Machine-learning estimates for real and hypothetical materials:

CeSmH2O2 [I-42d], at 300 K / ML-r2SCAN+U / median vg (heat carriers) 2.74 km/s
EuCa3ZrN4 [I41/a] / ML-r2SCAN shifted to the HSE06 gap / direct-transition absorption onset at α = 1 × 10⁴ cm⁻¹ 1.51 eV
film of rock-salt NdSb(100) on tetragonal Zr3GeO8(103) / ML-r2SCAN+rVV10 with HSE06 band edges (remark: this method failed a lab check; 4f levels left out) / p-type Schottky barrier 4.08 eV
Ga6Ag6Te2Se9O [C2/m] / ML-DFT-r2SCAN / average energy of the polar longitudinal-optic modes 21.3 meV
Gd2NiW4O16 [C2/m] / ML-r2SCAN+U / valence band DOS mass 5.9 m₀
Fddd TiGe2(111) on Pm-3m KZnF3(100), fit 2 / ML-r2SCAN+rVV10 with HSE06 band edges (remark: this method failed a lab check) / p-type Schottky barrier 3.67 eV
glassy B10Fe86P4 / ML-DFT-r2SCAN (remark: a learned potential made the glass) / average number of nearest neighbors per atom 12.4
Y2P4O13 [C2221] / ML-DFT-r2SCAN / hole mass parallel to the c-axis 7.0 m₀
Ca4AlV [C2/c] / ML-DFT-r2SCAN / atomisation energy per atom including spin-orbit effects 2.69 eV atom⁻¹
CaYRhPd [F-43m] / ML-DFT-r2SCAN / universal anisotropic index 0.100
strontium aluminum fluoride [Imm2] / ML-DFT-r2SCAN / Poisson's ratio σ 0.315
Ru2Zn2Si [P4/mbm] / ML-DFT-r2SCAN / wavelength of the dip in reflectivity 480 nm
Fr2LiRe3O6F12 [R-3m] / ML-DFT-r2SCAN / vibrational Helmholtz energy A_vib at 200 K 39.1 meV/atom
PdAgPt6 [P4/mmm] / ML-DFT-r2SCAN (remark: probably metallic, and in good metals electrons carry most of the heat) / minimal lattice thermal conductivity (k_min) 0.706 W m⁻¹ K⁻¹
TbVAl [Imma] / ML-DFT-r2SCAN / ε″(633 nm) 21.0
C2H10SrCl4N2 [P21/c] / ML-r2SCAN+rVV10 / elastic constant C13 17 GPa